Machine-learning estimates, not calculations

Diffusion of the Fe_C-V_C complex in cubic silicon carbide (SiC) (space group F-43m) (3C, q=-1) was studied in ML-HSE06, where its migration barrier equals 4.45 eV. Within ML-estimated r²SCAN, Ta migration by the interstitial mechanism in YF3 (space group Pnma) (orthorhombic, charge +5) is found to have a migration barrier of 2.54 eV. Within ML-estimated r²SCAN, diffusion of interstitial Ga in cubic aluminum arsenide (AlAs) (space group F-43m) (zinc-blende, q=+1) is found to have a migration barrier of 1.2 eV. Within ML-HSE06, diffusion of interstitial Sn in hexagonal zinc oxide (ZnO) (space group P63mc) (wurtzite, q=0) is found to have a migration barrier of 0.93 eV. Within estimated r²SCAN, Nb migration by the interstitial mechanism in CaF2 (space group Fm-3m) (fluorite-type, charge +3) is found to have a migration barrier of 2.63 eV. Pd migration by the interstitial mechanism in BN (space group F-43m) (zinc-blende, charge 0) was studied in ML-HSE06, where its migration barrier equals 1.04 eV. Within surrogate r²SCAN, diffusion of interstitial Zn in cubic carbon (C) (space group Fd-3m) (diamond-cubic, q=+2) is found to have a migration barrier of 1.34 eV. Diffusion of interstitial Ge in cubic cuprous oxide (Cu2O) (space group Pn-3m) (cuprite, q=+4) was studied in surrogate r²SCAN, where its migration barrier equals 0.89 eV. Diffusion of interstitial Ge in tetragonal zirconium silicate (ZrSiO4) (space group I41/amd) (zircon-type, q=0) was studied in ML-estimated r²SCAN, where its migration barrier equals 0.62 eV. Diffusion of the Co_Si-V_Si complex in cubic silicon (Si) (space group Fd-3m) (diamond-cubic, q=-1) was studied in ML-predicted HSE06, where its migration barrier equals 1.49 eV. Diffusion of the La_N-V_N complex in hexagonal tantalum nitride (TaN) (space group P-6m2) (WC-type) was studied in surrogate r²SCAN, where its migration barrier equals 4.9 eV. Within estimated r²SCAN, diffusion of interstitial B in cubic zirconium nitride (ZrN) (space group Fm-3m) (rock-salt) is found to have a migration barrier of 1.5 eV. Within ML-estimated r²SCAN, diffusion of interstitial Co in tetragonal zirconia (ZrO2) (space group P42/nmc) (tetragonal, q=+3) is found to have a migration barrier of 2.64 eV. Within surrogate r²SCAN, diffusion of interstitial Be in tetragonal InGaAs2 (space group P-4m2) (ordered zinc-blende, q=0) is found to have a migration barrier of 0.86 eV. P migration by the interstitial mechanism in AlN (space group P63mc) (wurtzite, charge +5) was studied in ML-estimated r²SCAN, where its migration barrier equals 3.03 eV. Diffusion of interstitial N in trigonal germanium dioxide (GeO2) (space group P3121) (α-quartz, q=-3) was studied in estimated HSE06, where its migration barrier equals 1.65 eV.